{"formula": "C20H10Y2O18", "sg": "P-1, triclinic", "xc": "ML-r²SCAN+rVV10", "effective mass of electrons [m_e]": 5.3}
{"formula": "GaN(10-10) covered by NbIr", "xc": "ML-DFT-r2SCAN", "areal energy density of the interface [J m-2]": 1.43}
{"formula": "Fr2NaAgH4", "sg": "C2/c, monoclinic", "xc": "ML-DFT-r2SCAN", "effective mass of electrons [m_e]": 0.50}
{"formula": "CuMn2ZnSn2", "sg": "P4mm", "xc": "ML-DFT-r2SCAN", "estimated band-gap energy [eV]": 0.00}
{"formula": "Ba4ZrO6 (11-20) surface", "sg": "R-3c, rhombohedral", "xc": "ML-DFT-r2SCAN", "IP [eV]": 3.64}
{"formula": "CoSn3Ca8Te12", "sg": "P1, triclinic", "xc": "ML-r²SCAN+rVV10", "estimated band-gap energy [eV]": 0.31}
{"formula": "Hf2N", "sg": "Pm-3m", "case": "(111) surface", "xc": "ML-DFT-r2SCAN", "surface energy [J m-2]": 2.12}
{"formula": "amorphous Ge5Sb30Te65 (at.%)", "xc": "ML-r²SCAN with HSE06's shift", "remark": "a learned potential made the glass; this method failed a lab check", "estimated E_Tauc [eV]": 0.62}
{"formula": "ordered MgS0.5Se0.5", "sg": "Cm, monoclinic", "case": "Se on the Mg site (SeMg), in the growth regime where the defect forms most readily", "xc": "ML-r²SCAN+rVV10 with HSE06 band edges", "remark": "further charges may be stable", "defect formation energy at mid-gap [eV]": 2.04}
{"formula": "Ca2CuF6", "sg": "Cmce", "xc": "ML-DFT-r2SCAN", "m_h* [m_e]": 22.2}
{"formula": "AlN(0001) covered by Mo5Si3", "xc": "ML-r²SCAN with HSE06 band edges", "remark": "this method failed a lab check", "Schottky barrier to the conduction band [eV]": 2.44}
{"formula": "GaCaYBr6", "sg": "P-31c, trigonal", "xc": "ML-r²SCAN+rVV10", "effective mass of electrons [m_e]": 1.59}
{"formula": "monolayer BiOBr on VS2", "xc": "ML-r²SCAN+rVV10", "work of separation without relaxation [J m-2]": 0.25}
{"formula": "crystalline Mo3ScC4 deposited on amorphous Al2O3", "xc": "ML-DFT-r2SCAN", "remark": "a learned potential made the glass", "ideal work of separation with unrelaxed surfaces [J m-2]": 1.71}
{"formula": "amorphous As20Ge7S35Se38", "xc": "ML-r²SCAN+D3", "remark": "a learned potential made the glass", "estimated band gap excluding tail states [eV]": 1.95}
{"formula": "Sn", "sg": "I41/amd", "case": "dilute Sc solute", "xc": "ML-DFT-r2SCAN", "dissolution energy from the elemental solute [eV]": -0.62}